La3MnN5 in I4/mcm by ML-DFT-r2SCAN => resistivity at 300 K 142 μΩ cm
IrScZn in Pnma by ML-DFT-r2SCAN => resistivity at 300 K 28.0 μΩ cm
Cu2InGe in P21/m by ML-DFT-r2SCAN => resistivity at 300 K 10.9 μΩ cm
In3Pd12Y in P4/mmm by ML-PBEsol with spin–orbit coupling => resistivity at 300 K 25.6 μΩ cm
Ga2Os6Sc3W in P-3m1 by ML-DFT-r2SCAN => resistivity at 300 K 17.9 μΩ cm
Mg2YZn in P6_3/mmc by ML-DFT-r2SCAN => resistivity at 300 K 28.4 μΩ cm
Pd6SnZr in R3m by ML-DFT-r2SCAN => resistivity at 300 K 24.8 μΩ cm
As2Pt in Pnnm by ML-DFT-r2SCAN => resistivity at 300 K 22.9 μΩ cm
ordered Ba0.25Sr0.75Cu in P3m1 by ML-DFT-r2SCAN => resistivity at 300 K 21.7 μΩ cm
PTcZr in P-62m by ML-DFT-r2SCAN => resistivity at 300 K 79 μΩ cm
BiRuV2 in Cmcm by ML-DFT-r2SCAN => resistivity at 300 K 66 μΩ cm
Y3Zn in Pm-3m by ML-DFT-r2SCAN => resistivity at 300 K 102 μΩ cm